Estimates, from a fitted model

# ML-estimated Poisson's ratio; ML-estimated Debye temperature [K]; ML-estimated thermal conductivity [W/(m K)]; ML-estimated mean atomic volume [Å³]; ML-estimated Hill shear modulus [gigapascals]
H2Hf3C2N3, 0.28 420 9 10.4 91
Ba0.92Ni4Sb1.5Sn10.5, 0.28 250 17 22 38.8
KSiNi2Sb2, 0.29 240 20 22 26.7
Mg7Ta4Ge6, 0.25 340 11 17.7 61
hexagonal GeAu [P6_3/mmc], 0.37 180 37 18.7 26.0
orthorhombic RuMo [Pmma], 0.33 430 41 14.5 116
cubic ZrTiBAs [Fm-3m], 0.22 510 21 14.8 106
tetragonal B17Rh10 [P-4c2], 0.30 590 39 9.2 119
AlSc5P2, 0.22 460 4.5 19.5 61
Sr0.75Ba0.25O, 0.25 370 2.7 18.0 50
Tm3AsO7, 0.29 430 2.1 12.5 75
W0.96Te0.04O2, 0.31 410 12 11.3 96
Tb2Al3C3Cr4, 0.21 490 12 13.7 90
cubic Si0.97Ge0.03B0.019C1.017 [F-43m], 0.17 1100 110 10.5 178
Sc2Ti3Si3O2, 0.24 550 12 14.1 88
Nb3Hf2Si2N3, 0.25 470 16 13.2 133
orthorhombic NbNd2LaS7 [Cmcm], 0.28 300 0.73 22 36.6
Al2Hf5N2, 0.23 370 21 16.0 104
H6C4PdO6, 0.31 260 2.2 10.3 7.3
Fe2Nd2CaO7, 0.29 470 3.8 12.3 75
Rb3Te2InAg10S6, 0.34 150 0.20 25 12.5
La2Ni5.25Fe1.75, 0.34 260 11 15.8 37.0
YCo2O, 0.31 360 9 13.6 58
BiNiPSe, 0.31 200 6.5 20 25.8
B4C0.97N0.03, 0.17 1500 100 7.6 188
W2Sc, 0.32 320 32 18.1 80
Sn2ZrSe6, 0.25 190 3.1 26 19.4
Cu2ZrGe2, 0.30 360 15 15.3 59
GePd3, 0.35 300 3.8 14.4 55
Zr2Ti3Ge3P2, 0.24 450 16 16.3 90
Dy2Sr0.75Ba0.25Al2O7, 0.24 570 3.2 11.5 107
Zr2.44Ni2Sn0.56, 0.33 310 12 17.6 52